# Values estimated by a neural network for materials that may not exist

Formula; Symmetry; Theory; Absorption of a small sphere in water (700 to 1350 nm) [μm²/μm³]
Sc3PtCu2; P4/mmm; ML-r²SCAN; 7.34
Y2Zn3GaAs4; P-4m2; ML-r²SCAN; 5.65
ScNiAl; Pnma; ML-r²SCAN; 4.97
LaPdAu2; Pmmn; ML-r²SCAN; 6.50
ZrPd6Si4; P-6m2; ML-r²SCAN; 5.87
Fe2NiCuSb; P4/mmm; ML-r²SCAN; 5.32
GaZn; I41/amd; ML-r²SCAN; 1.30
Y2Zn19Ni7Ir; C2/m; ML-r²SCAN; 4.46
Li3Fe6Co6Pt7Au6; P6/mmm; ML-r²SCAN; 4.18
MnNiIrGa; F-43m; ML-r²SCAN; 6.49
CaY3In12; P2/m; ML-r²SCAN; 2.97
TiOsRhZn; F-43m; ML-r²SCAN; 5.51